Surrogate-model predictions

When B on Si's site next to interstitial Fe in 4H-SiC (space group P63mc) is calculated with surrogate HSE06 (remark: shallow levels aren't counted), the transition level above valence band (+1/0) is 1.31 eV.
We ran ML-HSE06 on a pair made of a Sn-on-Al substitution and Na at an interstitial site in α-aluminum oxide (remark: shallow levels aren't counted) and found that its transition level above valence band (0/-2) is 7.54 eV.